A fitted model's guesses for possibly hypothetical materials (not calculations).

CsFeSe2 (space group C2/c, no. 15)
functional: ML-r2SCAN+rVV10
average electron effective mass: 5.1 m₀

K3SrInI6O20 (space group P-1, no. 2)
functional: ML-r2SCAN
average electron effective mass: 1.76 m₀

NaCeOsH6 (space group F-43m, no. 216)
functional: ML-r2SCAN
average electron effective mass: 22.6 m₀

calcium polonide (space group C2/c, no. 15)
functional: ML-r2SCAN+rVV10
average electron effective mass: 0.38 m₀

In6Si2Sn3Cl2O15 (space group P4212)
functional: ML-r2SCAN+rVV10
average electron effective mass: 0.85 m₀

Rb5CuO2S (space group P4/mmm, no. 123)
functional: ML-r2SCAN+rVV10
average electron effective mass: 0.85 m₀

tetragonal trithallium lead pentabromide
functional: ML-r2SCAN+rVV10
average electron effective mass: 0.84 m₀

CsFeAs2O7 (space group P21/c, no. 14)
functional: ML-r2SCAN+U
average electron effective mass: 25.4 m₀

ScNbF7 (space group C2/m)
functional: ML-r2SCAN
average electron effective mass: 5.5 m₀

KBaP (space group Pnma, no. 62)
functional: ML-r2SCAN+rVV10
average electron effective mass: 0.45 m₀

CsAlSeO4 (space group I-4)
functional: ML-r2SCAN+rVV10
average electron effective mass: 2.70 m₀

CdInPSe (space group Cmc21, no. 36)
functional: ML-r2SCAN+rVV10
average electron effective mass: 0.092 m₀

CaY2HfTe6 (space group C2/m, no. 12)
functional: ML-r2SCAN
average electron effective mass: 0.54 m₀

CaSc8Sn3S16 (space group P63, no. 173)
functional: ML-HSE06 with spin-orbit coupling where it matters, over all directions
average electron effective mass: 1.09 m₀

Co2Sn3O8 (space group C2/m)
functional: ML-r2SCAN+U
average electron effective mass: 0.30 m₀

FeAlTiO5 (space group P-1, no. 2)
functional: ML-r2SCAN+U
average electron effective mass: 9.9 m₀

Ba2BeSbP (space group P-1, no. 2)
functional: ML-r2SCAN+rVV10
average electron effective mass: 0.72 m₀

Cs2CeYSe4 (space group P-3m1, no. 164)
functional: ML-r2SCAN+rVV10
average electron effective mass: 0.90 m₀

In3CrCl6 (space group R-3c, no. 167)
functional: ML-r2SCAN+U+rVV10
average electron effective mass: 4.1 m₀

ThAgSnSe3S (space group Pm)
functional: ML-r2SCAN
average electron effective mass: 0.53 m₀

Rb2U2W2O13 (space group P-1, no. 2)
functional: ML-r2SCAN
average electron effective mass: 27.3 m₀

Zr2CoRhAs2 (space group Pm, no. 6)
functional: ML-r2SCAN
average electron effective mass: 2.47 m₀

HgIrF6 (space group P21)
functional: ML-r2SCAN
average electron effective mass: 18.6 m₀

BiSnSe2Br (space group Pnma, no. 62)
functional: ML-r2SCAN+rVV10
average electron effective mass: 0.34 m₀

Li2LaYW4O16 (space group P-1)
functional: ML-r2SCAN
average electron effective mass: 8.8 m₀

MgSbF5 (space group Cc)
functional: ML-r2SCAN
average electron effective mass: 1.07 m₀

Rb8ZrMo6O24 (space group P42/m, no. 84)
functional: ML-r2SCAN
average electron effective mass: 12.7 m₀

Cs6Li8Al3In3F26 (space group Imm2, no. 44)
functional: ML-r2SCAN
average electron effective mass: 2.05 m₀

V2Zn2Hg3O8 (space group P2/m, no. 10)
functional: ML-r2SCAN
average electron effective mass: 0.76 m₀

Y8Hf3Zr3O24 (space group P1)
functional: ML-r2SCAN
average electron effective mass: 2.31 m₀

Cs2LiScBr6 (space group R-3m)
functional: ML-r2SCAN+rVV10
average electron effective mass: 5.1 m₀

BaWTeO5F2 (space group P21/c)
functional: ML-r2SCAN
average electron effective mass: 3.5 m₀